Estimated by a model fitted to DFT

Crystal	Symmetry	System	Functional	Remark	Result
monoclinic HfO2	-	K_{Hf}-Ta_{Hf} complex	ML-HSE06	-	binding energy (positive if they attract) (K_Hf(+1) + Ta_Hf(+1) → K_Hf–Ta_Hf(+2)) 0 eV
theta-Al2O3	-	V_{Al}-V_{Al} complex	surrogate HSE06	-	binding energy (positive if they attract) (Fermi level at the valence band's top) 0.22 eV
wurtzite GaN	P63mc	Cl_{N}-Cl_{N} complex	ML-estimated HSE06	-	binding energy (positive if they attract) (between neutral defects) 0.19 eV
B1 MgO	-	La_{Mg}-Na_{Mg} complex	ML-estimated HSE06	-	binding energy (positive if they attract) (between neutral defects) 6.69 eV
C	Fd-3m	Ru_{C}-Cr_{i} complex	estimated HSE06	shallow levels aren't counted	transition level above valence band (+3/+2) 0.36 eV
bixbyite In2O3	Ia-3	Ta on In's site next to interstitial O	ML-predicted HSE06	shallow levels aren't counted	transition level above valence band (+2/0) 1.64 eV
Sc2O3	Ia-3	interstitial La (La_{i}) diffusion, bixbyite, 3+ charge state	ML-estimated r2SCAN	-	migration barrier 2.28 eV
diamond cubic Si	Fd-3m	interstitial Co next to interstitial Mn	surrogate HSE06	-	binding energy (positive if they attract) (Fermi level at the valence band's top) -0.34 eV
HfZrO4	Pc	K on Zr's site next to Ti on Hf's site, an ordered alloy	estimated HSE06	shallow levels aren't counted	transition level above valence band (+1/0) 1.05 eV
InGaAs2	P-4m2	Co migration by the interstitial mechanism, ordered zinc-blende, charge +2	surrogate HSE06	-	migration barrier 0.49 eV
hexagonal La2O3	P-3m1	Sr on La's site next to interstitial F	estimated HSE06	shallow levels aren't counted	transition level above valence band (-1/-2) 1.15 eV
Y2O3	Ia-3	Mn migration by the interstitial mechanism, bixbyite, charge +4	ML-estimated r2SCAN	-	migration barrier 1.63 eV
zinc-blende SiC	-	Cl_{C}-H_{i} complex	ML-estimated HSE06	shallow levels aren't counted	transition level above valence band (+4/+2) 0.15 eV
diamond-cubic Ge	Fd-3m	N on Ge's site next to interstitial Ni	ML-estimated HSE06	-	binding energy (positive if they attract) (N_Ge(-1) + Ni_i(0) → N_Ge–Ni_i(-1)) 0.79 eV
α-quartz GeO2	P3121	Mg_{Ge}-Cr_{i} complex	estimated HSE06	-	binding energy (positive if they attract) (Mg_Ge(-1) + Cr_i(+2) → Mg_Ge–Cr_i(+1)) 3.25 eV
β-Ga2O3	C2/m	La_{Ga}-Sc_{Ga} complex	ML-predicted HSE06	-	binding energy (positive if they attract) (La_Ga(0) + Sc_Ga(0) → La_Ga–Sc_Ga(0)) 0.08 eV
tetragonal TiSrO3	I4/mcm	V_{O}-Fe_{i} complex	ML-estimated HSE06	shallow levels aren't counted	transition level above valence band (+5/+4) 0.94 eV
β-Si3N4	P63/m	La on Si's site next to interstitial H	ML-estimated HSE06	-	binding energy (positive if they attract) (La_Si(-1) + H_i(-1) → La_Si–H_i(-2)) -0.21 eV
GaP	F-43m	interstitial Pd (Pd_{i}) diffusion, zinc-blende, neutral charge state	ML-HSE06	-	migration barrier 0.47 eV
Si2N2O	Cmc21	Cd migration by the interstitial mechanism, orthorhombic, charge +2	ML-estimated r2SCAN	-	migration barrier 0.74 eV
zinc-blende ZnSe	-	H_{i}-Ni_{i} complex	surrogate HSE06	shallow levels aren't counted	transition level above valence band (+1/-1) 1.66 eV
alpha-quartz SiO2	P3221	Nb_{Si}-Y_{Si} complex	ML-HSE06	-	binding energy (positive if they attract) (between neutral defects) 3.96 eV
ZnGaInO4	P2/m	Fe_{Ga}-Zn_{Ga} complex, an ordered alloy	ML-estimated HSE06	-	binding energy (positive if they attract) (Fe_Ga(+1) + Zn_Ga(0) → Fe_Ga–Zn_Ga(+1)) 0.4 eV
zincite (ZnO)	-	C_{O}-N_{O} complex	surrogate HSE06	-	binding energy (positive if they attract) (between neutral defects) 1.03 eV
bromellite (BeO)	-	Sc_{Be}-Ti_{Be} complex	ML-predicted HSE06	shallow levels aren't counted	transition level above valence band (-2/-3) 9.16 eV
CaF2	Fm-3m	Be on Ca's site next to P on F's site	surrogate HSE06	-	binding energy (positive if they attract) (Be_Ca(0) + P_F(+6) → Be_Ca–P_F(+6)) 2.72 eV
monoclinic ZrO2	P21/c	In on Zr's site next to Sr on Zr's site	surrogate HSE06	-	binding energy (positive if they attract) (In_Zr(0) + Sr_Zr(0) → In_Zr–Sr_Zr(0)) 0.85 eV
zinc-blende GaAs	F-43m	Li on Ga's site next to Te on As's site	ML-HSE06	-	binding energy (positive if they attract) (Li_Ga(-1) + Te_As(+1) → Li_Ga–Te_As(0)) 0.77 eV
SnO	P4/nmm	S migration by the vacancy mechanism, tetragonal, on O's site, paired with a vacancy of O, charge +2	estimated r2SCAN	-	migration barrier 1.47 eV